Machine-learning estimates, not calculations

With ML-r²SCAN+rVV10, we obtain for In(001)/HfSiS(001) a work of interfacial separation of 0.43 J/m².